Estimates from a network trained on simulations for possibly hypothetical materials (not calculations):

Task: estimate the ML-r2SCAN with HSE06 band edges result for Se-site N (N_{Se}) in BiRhSe (bismuth rhodium selenide) (P213) (growth conditions giving the lowest defect formation energy) (remark: further charges may be stable).
Answer: E_form (E_F at midgap) 3.9 eV

Q: What does ML-r2SCAN+rVV10 with HSE06 band edges give for P4/ncc Sr3SiO5(100) on P2/c Lu2WO6(001)?
A: The band offset VBM(film) − VBM(substrate) is 1.5 eV.